Mg₄Pt₃Pd (No. 139) by ML-r²SCAN => spin-orbit-corrected formation energy per atom -0.83 eV per atom
NiIr2Ga6 (P-3m1) by ML-r²SCAN => spin-orbit-corrected formation energy per atom -0.35 eV per atom
K₂RbHoF₆ (No. 225) by ML-r²SCAN => spin-orbit-corrected formation energy per atom -3.49 eV per atom
Rh₄ZnSb (No. 63) by ML-r²SCAN => spin-orbit-corrected formation energy per atom -0.24 eV per atom
TiCo₄Ga (No. 216) by ML-r²SCAN => spin-orbit-corrected formation energy per atom -0.18 eV per atom
CuAlF7 (Pnma) by ML-r²SCAN => spin-orbit-corrected formation energy per atom -2.45 eV per atom
CoPd3Zn (P-1) by ML-r²SCAN => spin-orbit-corrected formation energy per atom -0.21 eV per atom
LaGa₆In (No. 38) by ML-r²SCAN => spin-orbit-corrected formation energy per atom -0.24 eV per atom